Approximate values from a learned model for known or invented materials

Rb2SnBr2Cl2 (I4/mmm)
functional: ML-r2SCAN+rVV10 shifted to the HSE06 gap
onset of direct absorption at 10 per μm: 2.86 eV

YInV2O8 (I-4m2), at 300 K
functional: ML-r²SCAN
lattice thermal conductivity: 3.53 W/(m K)

Lu2RuO5 (Cm)
functional: ML-r²SCAN
lead of parallel spins over the best other order: -15 meV per magnetic atom

Sc3HfC2 (R-3m)
functional: ML-r²SCAN
width of hyperbolic range: 0.000 eV

Li4Ga3Si3O12Cl (P-43n)
functional: ML-r²SCAN
vibrational free energy (600 K): -15 meV/atom

DyAuFe (F-43m)
functional: ML-r²SCAN
elastic constant (C11): 131 GPa

Ag3GeBr7 (Cm)
functional: ML-r²SCAN
largest longitudinal g: 219 mV m/N

(Ta2O5)0.54(Y2O3)0.46 glass
functional: ML-r2SCAN+rVV10
remark: a learned potential made the glass
mean coordination of the cations: 6.34